compound & symmetry & system & theory & electron work function [eV] \\
\hline
MnFeCoGa & No. 216 & (110) surface plane & ML-r2SCAN meta-GGA & 4.6 \\
Te$_{3}$S & No. 12 & (20$\bar{3}$) surface plane & ML-r2SCAN+rVV10 & 4.8 \\
ordered Hf$_{0.4}$Zr$_{0.6}$Ta$_{2}$Al$_{1.2}$In$_{1.8}$ & No. 156 & (0001) surface plane & ML-r2SCAN meta-GGA & 4.0 \\
RbHf6Zr2N9 & P-3m1 & (10-12) surface & ML-r2SCAN meta-GGA & 2.1 \\